Estimated by a model fitted to DFT

estimated HSE06 gives the F_O substitutional defect as a nearest neighbour of one Ta atom in place of a host Sc atom in C-type Sc2O3 (remark: shallow levels aren't counted) a depth of the +3/+2 level below the CBM of 1.52 eV.